ML-r²SCAN gives a largely disordered NiTa/a-HfSiO4 stack, interfacial oxygen 2 nm⁻² (remark: a learned potential made the glass) an ideal work of separation with unrelaxed surfaces of 2.27 J/m2.
ML-DD-RSH-CAM predicts that a lithium atom occupying a cadmium lattice site in CdZn4Te4Se [Imm2] (remark: further charges may be stable) has a (0/1-) charge transition level above the VBM of 0.04 eV.